monoclinic calcium dysprosium niobium oxide Ca$_2$DyNbO$_6$ (#14), dysprosium on the calcium site (Dy$_{\mathrm{Ca}}$) by ML-r²SCAN with HSE06 band edges (remark: further charges may be stable; 4f levels left out) -> transition level above valence band (+1/0) 4.41 eV
Fm-3m Xe(111) on P63/mmc WS2(0001) by ML-r²SCAN+rVV10 (remark: this method failed a lab check) -> work of separation 0.17 J/m²
fcc Cu(100)/hexagonal Zr$_5$Ge$_3$(10$\bar{1}$0) interface by ML-r²SCAN+rVV10 (remark: this method failed a lab check) -> work of separation 3.46 J/m²
cubic beryllium cadmium telluride Be$_3$CdTe$_4$ (#215), beryllium diffusing interstitially, ion charge: 2, path: the easiest by ML-r²SCAN+rVV10 on a learned potential's paths -> migration barrier 0.55 eV
Al$_7$Fe$_{16}$W$_{63}$Zr$_{14}$ glass by ML-r²SCAN (remark: a learned potential made the glass) -> formation energy 0.29 eV/atom
CuAu(101) on V-ended V3Si(111) (A15 structure) by ML-r²SCAN+rVV10 (remark: this method failed a lab check) -> work of separation 3.34 J/m²
GaPt–a-ZrO$_2$ interface by ML-r²SCAN (remark: a learned potential made the glass) -> unrelaxed work of separation 1.25 J/m²
MgZnMnF6 (P-31c) by ML-HSE -> estimated band gap 5.34 eV
Al(110)/1L GaS contact by ML-r²SCAN+rVV10 with HSE06 band edges (remark: this method failed a lab check) -> electron barrier 0.48 eV
monoclinic thallium calcium osmium oxide Tl$_2$CaOsO$_6$ (#12), substitutional niobium impurity at the osmium site (Nb$_{\mathrm{Os}}$) by ML-DD-RSH-CAM (remark: further charges may be stable) -> transition level above valence band (0/-1) 0.72 eV
(111)-oriented tetragonal Sc$_6$V$_8$Zn$_3$FeNi$_3$ surface (#123) by ML-r²SCAN -> work function 3.61 eV
monoclinic CaMn(VO$_4$)$_2$ (#12) by ML-r²SCAN+U -> hole mass 2.96 m_e
hexagonal Zr$_9$B$_5$C$_5$N$_4$ (#187), neutral boron-site vacancy (V$_{\mathrm{B}}$), B-rich chemical potentials by ML-r²SCAN -> formation energy 1.78 eV
amorphous Ta$_{0.7}$Pb$_{0.21}$Bi$_{0.09}$O$_{2.095}$ by ML-r²SCAN+rVV10 (remark: a learned potential made the glass) -> density 7.93 g/cm³
Pm-3m Cu3Au(100) on P63/mmc InGaO3(0001) by ML-r²SCAN+rVV10 (remark: this method failed a lab check) -> work of separation 1.48 J/m²
rhombohedral SSiSe$_3$ (#148), S/Si site exchange, charge: 0 by ML-r²SCAN+rVV10 -> energy to exchange two nearby atoms 3.82 eV
monoclinic In$_2$Pt$_9$Ga$_3$ intermetallic (#15), (11$\bar{2}$) slab by ML-r²SCAN -> surface energy 1.40 J/m²
orthorhombic Ho$_2$Mn$_3$In$_3$ intermetallic (#62) by ML-r²SCAN -> shear modulus 40.2 GPa
ScNi on AlGaN2(000-1) by ML-r²SCAN -> interface energy -0.55 J/m²
tetragonal Pt$_3$Be intermetallic (#139) by ML-r²SCAN -> shear modulus 79 GPa
PdSn/diamond(111) stack by ML-r²SCAN with HSE06 band edges (remark: this method failed a lab check) -> electron barrier 4.15 eV
AlAs0.6875P0.3125/AlAs0.5625P0.4375 on GaP(110) by ML-HSE06+SOC (remark: this method failed a lab check) -> hole barrier from the first layer into the second 0.10 eV
triclinic Ba$_2$Mg$_3$Sc$_8$Pd$_2$ intermetallic (#2) by ML-r²SCAN -> resistivity at 300 K 155 μΩ cm
amorphous As63Zn24Ge13 oxide by ML-r²SCAN+rVV10 (remark: a learned potential made the glass) -> density 4.38 g/cm³